ML estimates for known or invented materials

With ML-DFT (r2SCAN), we obtain for Zr2Mo2In (Cmmm) a resistivity ρ at 300 K of 34.8 uOhm cm.
With ML-DFT (r2SCAN), we obtain for Sr2Al7AgHg (P4mm) a resistivity ρ at 300 K of 18.4 uOhm cm.
Calculations on InCu5MoS7 (R3m) with ML-DFT (r2SCAN) yield a resistivity ρ at 300 K of 85 uOhm cm.
Calculations on HfRh3 (P63/mmc) with ML-DFT (r2SCAN) yield a resistivity ρ at 300 K of 19.4 uOhm cm.
With ML-DFT (r2SCAN), we obtain for Pt7Ir (Fm-3m) a resistivity ρ at 300 K of 15.7 uOhm cm.
Calculations on Nb8BiSb3N4 (P21/c) with ML-DFT (r2SCAN) yield a resistivity ρ at 300 K of 57 uOhm cm.
With ML-DFT (r2SCAN), we obtain for Co5Zn3 (Cmmm) a resistivity ρ at 300 K of 8.9 uOhm cm.
With ML-DFT (PBEsol), we obtain for Ir5Rh3 (Im-3m) a resistivity ρ at 300 K of 6.5 uOhm cm.